# Machine-learning estimates for materials that may not exist

## melt-quenched amorphous Se56Zr22In13Te9
ML-r2SCAN+rVV10 results
remark: a learned potential made the glass
Young's modulus of elasticity: 35.2 GPa

## K2MgGeTe4 (I-42m)
ML-r2SCAN+rVV10 results
direction-averaged phonon thermal conductivity of the isotopically pure crystal at 300 K from the Boltzmann transport equation with r2SCAN: 1.32 W m-1 K-1

## Mo(110) on top of rock salt-type KBr(001)
ML-r2SCAN+rVV10 with HSE06 band edges results
ΦBn: 1.59 eV

## melt-quenched amorphous Se41As37Ge22
ML-r2SCAN+D3 results
remark: a learned potential made the glass
formation energy: -0.04 eV atom⁻¹